These calculated values have been blurred a little, so none is exact.

We consider Mg on Si's site next to Si on C's site in 4H-SiC (P63mc), for which the approximate HSE06 metastable (2+/1+) charge transition level below the CBM is 1.8 eV.
Result for Zn on Ga's site next to a vacancy of As in zinc-blende GaAs (F-43m) (remark: the host may rearrange around Zn_Ga–v_As(-2)), approximate HSE06 level, metastable (1−/2−) charge transition level below the CBM: about 0.3 eV.
The value we adopt for the approximate HSE06 metastable (1−/2−) charge transition level below the CBM of the C_O-Ga_Hf complex in ordered Hf₀.₅Zr₀.₅O₂ (Pc, No. 7, chemically ordered alloy) is 2.21 eV.
Density functional theory with approximate HSE06 puts the metastable (1+/0) charge transition level below the CBM for the Mg_C-Mg_C complex in C (carbon) (Fd-3m, No. 227) at 3.97 eV.
